{"compound": "Sr4AgAuN2", "space_group": "Amm2, No. 38", "method": "ML-PBEsol", "E_f [eV atom⁻¹]": -0.55}
{"compound": "LiBaGaAs2", "space_group": "C2/m, No. 12", "method": "ML-r2SCAN", "r2SCAN electronic dielectric constant": 9.9}
{"compound": "LiCr5S8", "space_group": "Cm", "method": "ML-r2SCAN", "predicted electronic band gap [eV]": 1.15}
{"compound": "Pm-3m TiIr3(100) on I4/mmm Ba2ZrS4(001)", "method": "ML-r2SCAN+rVV10 with HSE06 band edges", "remark": "this method failed a lab check", "Schottky barrier height for electrons [eV]": -0.87}
{"compound": "Fe2VTe3(001) surface", "space_group": "P2_1/m, No. 11", "method": "an ML model of the study of adsorption in HSE06 (starting from r2SCAN+rVV10's structures)", "HSE06 adsorption energy of S [eV]": 0.94}
{"compound": "ordered CuIn0.75Al0.25Se2(2-11) surface", "space_group": "P1, No. 1", "method": "ML-r2SCAN", "valence band maximum below the vacuum level [eV]": 5.13}
{"compound": "CdS0.0625Se0.9375/AlSb on In0.875Al0.125As(001)", "method": "ML-HSE06 + SOC", "remark": "this method failed a lab check", "CBO (AlSb − CdS0.0625Se0.9375) [eV]": 1.24}
{"compound": "Y4GaS3", "space_group": "I4/mmm", "system": "neutral Ga vacancy, Ga-rich", "method": "ML-r2SCAN", "defect formation enthalpy ΔHf [eV]": 2.08}
{"compound": "glassy (ZrO2)0.923(HfO2)0.051(Y2O3)0.026", "method": "ML-r2SCAN+rVV10", "remark": "a learned potential made the glass", "formation energy per atom (E_form) [eV atom⁻¹]": -3.68}
{"compound": "MgAu2O4(100) surface", "space_group": "I-42m, No. 121", "method": "ML-r2SCAN", "surface energy per unit area [J m⁻²]": 1.10}
{"compound": "YBiAl2O6", "space_group": "P2_1/m, No. 11", "system": "Na at an interstitial site", "method": "an ML model of the study of a defect (r2SCAN, against HSE06's band edges)", "remark": "further charges may be stable", "formation energy of the defect with the Fermi level at mid-gap, under growth conditions that favour it [eV]": 5.73}
{"compound": "a-La31.2Bi9.1Zr3O36.8N19.8", "method": "ML-r2SCAN with HSE06's shift", "remark": "a learned potential made the glass; this method failed a lab check", "predicted Eg (Tauc) [eV]": 2.70}
{"compound": "Cs8K2Na12Cd3I22", "space_group": "Cm, No. 8", "method": "ML-r2SCAN+rVV10", "valence-band hole effective mass [m0]": 3.6}
{"compound": "RaGa4Nb2O12", "space_group": "Cmm2, No. 35", "method": "ML-r2SCAN", "remark": "without LO-TO splitting", "maximum zone-center phonon frequency (no LO-TO splitting) [cm-1]": 878}
{"compound": "Ru6Ag5Ga2Al2Ge3", "space_group": "P4/mmm, No. 123", "method": "ML-PBEsol", "room-temperature resistivity [micro-ohm cm]": 12.4}
{"compound": "BiMoS3", "space_group": "P-3, No. 147", "method": "ML-r2SCAN+rVV10", "predicted electronic band gap [eV]": 0.00}